Please note that all values here are machine-learned estimates of the indicated method's results, not actual calculations or measurements. Some random noise has been added.

The short answer is that the surrogate DFT-HSE06 binding energy E_b (neutral defects, positive if bound) for a Mn interstitial next to substitutional Sn in diamond (C) is 1.3 eV.
Method: surrogate DFT-HSE06; property: Eb (neutral pair from neutral constituents, positive if bound); structure: the (Mn_i + C_i) complex in B3 aluminum arsenide; value: 3.3 eV.
For a defect pair in 1L WSe$_{2}$ with a single tin atom replacing W next to an adsorbed ruthenium atom, the pair dissociation energy (energy needed to split the neutral pair into isolated neutral defects) expected from surrogate DFT-HSE06 is 3.0 eV.
The surrogate DFT-HSE06 functional places the binding energy (positive if they attract) (between neutral defects) for Ba on Sr's site next to interstitial Mn in tetragonal SrTiO3 (I4/mcm) at 0.8 eV.
The pair binding energy (positive if bound) for neutral defects obtained with surrogate DFT-HSE06 for the Pt-Fe pair (Ptᵢ–Feᵢ) in zincblende SiC is about 2.5 eV.
Based on surrogate DFT-HSE06, the binding energy E_b (isolated defects minus complex) for neutral defects for silicon at the oxygen position adjacent to scandium at an interstitial site in theta-Al₂O₃ is estimated at about 2.7 eV.
Checked the surrogate DFT-HSE06 E_bind for neutral defects (positive if bound) for As on N's site next to Bi on N's site in h-BN (P63/mmc) and got 0.7 eV.
The surrogate DFT-HSE06 data give the binding energy of the complex for neutral defects (energy released on pairing) for Ti on Ga's site next to interstitial Pd in zinc-blende GaSb (F-43m) as 0.9 eV.
Turning to a Si vacancy defect next to a substitutional Li impurity at the Si site in zinc blende silicon carbide, the surrogate DFT-HSE06 binding energy (positive if they attract) (between neutral defects) amounts to 2.8 eV.
Applied to a Re substitutional on W neighboring a P substitutional on S in 2H-WS2 (#194), surrogate DFT-HSE06 gives the binding energy E_b (neutral defects, energy released on pairing) as about 0.7 eV.
Entry for a complex of a F substitutional on As and a Ta substitutional on Ga (F(As)–Ta(Ga)) in CuAu-I ordered InGaAs2 (P-4m2, no. 115, atomically ordered alloy): surrogate DFT-HSE06 complex binding energy (energy cost of separating the pair) for neutral defects = about 0.6 eV.
For Y on Ge's site next to interstitial Pd in alpha-quartz GeO2 (P3121), surrogate DFT-HSE06 gives the binding energy (isolated defects minus complex) for neutral defects as about 4.68 eV.
For a single molybdenum adatom in the first coordination shell of a single palladium adatom in 1L WSe$_{2}$, surrogate DFT-HSE06 gives the binding energy (energy released when two neutral defects form a neutral pair) as 3.21 eV.
Going by surrogate DFT-HSE06, the E_b (positive if bound) for neutral defects for the vacancy–molybdenum complex (Vac_O–Mo_i) in cubic Y2O3 (Ia-3) should be 1.8 eV.
The surrogate DFT-HSE06 association energy (neutral defects, positive = bound) for a Ni-on-Ti substitution adjacent to a P-on-O substitution in antiferrodistortive SrTiO3 is about 1.7 eV.
For reference, the surrogate DFT-HSE06 binding energy (positive if they attract) (between neutral defects) for a Nb_i-Re_B pair in cubic BAs is about 1.13 eV.
Here the binding energy of the complex for neutral defects (> 0 is attractive) for the ($\mathrm{Au_{Cd}}$ + $\mathrm{Zr_{Cd}}$) complex in zinc-blende CdTe is given by surrogate DFT-HSE06 as 1.8 eV.
For Mg on Zr's site next to interstitial N in monoclinic ZrO2 (P21/c), surrogate DFT-HSE06 gives the E_b for neutral pair from neutral constituents (positive = bound) as 2.5 eV.
